Estimated by a model fitted to DFT

polar orthorhombic HfO2 [Pca21], nearest-neighbour configuration of the Si_Hf substitutional defect and a single Hf atom replacing O; surrogate HSE06 (remark: shallow levels aren't counted); transition level above valence band (-1/-2): 4.96 eV
quartz (SiO2) [P3221], Zr on Si's site next to interstitial Fe; estimated HSE06; binding energy in the neutral charge state: 0.5 eV
monoclinic ZrO2 [P21/c], Nb at a Zr site next to substitutional P on the Zr sublattice; surrogate HSE06 (remark: shallow levels aren't counted); +3/+2 thermodynamic level (from VBM): 0.23 eV
InP, -4 state of vacancy-assisted Sr on In sites (with V_In), zinc-blende; estimated HSE06; hopping barrier for long-range diffusion: 1.98 eV
α-Al2O3, complex of N on the O site and a Na atom at an interstitial site; estimated HSE06 (remark: shallow levels aren't counted); position of the +4/+2 level above the VBM: 0.63 eV
HfZrO4 [Pc], P on O's site next to interstitial H, an ordered alloy; ML-HSE06 (remark: shallow levels aren't counted); transition level above valence band (+4/+2): 2.18 eV
anatase TiO2 [I41/amd], nearest-neighbour configuration of the Zr-on-Ti substitution and Na substituting for Ti; ML-estimated HSE06 (remark: shallow levels aren't counted); E_C − ε(+1/0): 2.62 eV
Y2O3, S in interstitial configuration [-2], bixbyite; estimated HSE06; migration barrier: 1.71 eV
bixbyite Sc2O3, P occupying one O site next to the O vacancy; estimated HSE06; binding energy (positive if they attract) (P_O(-1) + v_O(0) → P_O–v_O(-1)): 0.38 eV
HfSiO4 [I41/amd], N_O-Sb_Hf pair; estimated HSE06; Fermi-level-dependent binding energy at the conduction band's bottom: -0.63 eV
bulk 2H-WS2, lanthanum substituting for tungsten next to the sulfur vacancy; estimated HSE06; binding energy associated with La_W(0) + v_S(0) → La_W–v_S(0): 1.25 eV
β-SiC, complex of a vacancy on the Si site and a Cl_i interstitial; ML-predicted HSE06 (remark: shallow levels aren't counted); +1/0 charge-state transition energy above the VBM: 0.52 eV
w-AlN, Zn on Al's site next to Zr on Al's site; estimated HSE06; binding energy of the +1 complex: 0.16 eV
wurtzite BeO [P63mc], Li_Be-Nb_Be complex; ML-HSE06; binding energy (positive if they attract) (Li_Be(-1) + Nb_Be(0) → Li_Be–Nb_Be(-1)): 0.29 eV
GeO2 [P3121], C migration by the interstitial mechanism, α-quartz, charge +2; ML-estimated r2SCAN; migration barrier: 1.33 eV
zinc-blende ZnSe, extra Ni atom between lattice sites paired with Y on the Zn sublattice at nearest-neighbour distance; surrogate HSE06; binding energy of the pair in charge state +2: -0.32 eV
In2O3 [Ia-3], +1 state of interstitially diffusing Mo, bixbyite; ML-predicted r2SCAN; long-range migration barrier: 1.77 eV
β-Si3N4 [P63/m], B at a site normally held by Si and the Si vacancy side by side; surrogate HSE06 (remark: shallow levels aren't counted); transition level for -4/-5 relative to the VBM: 4.08 eV
hexagonal La2O3, Nb on La's site next to a vacancy of O; estimated HSE06 (remark: shallow levels aren't counted); +4/+3 level below the conduction band minimum: 1.79 eV
AlAs [F-43m], interstitial Pd diffusion, zinc-blende, charge 0; ML-estimated HSE06; rate-limiting migration barrier: 0.43 eV
fluorite CaF2, Ga replacing a Ca atom next to a Na_i interstitial; estimated HSE06 (remark: shallow levels aren't counted); +2/0 level relative to the VBM: 6.67 eV
β-Ga2O3, -1 state of B in interstitial configuration; ML-predicted HSE06; energy barrier for diffusion (excluding formation): 1.66 eV
3C-GaP, B substituting for Ga and one I atom in place of a host P atom on neighbouring sites; estimated HSE06 (remark: shallow levels aren't counted); transition level for +2/0 relative to the VBM: 1.78 eV
fluorite CeO2, C on Ce's site next to Zr on Ce's site; estimated HSE06; binding energy (positive if they attract) (C_Ce(+1) + Zr_Ce(+1) → C_Ce–Zr_Ce(+2)): 0.69 eV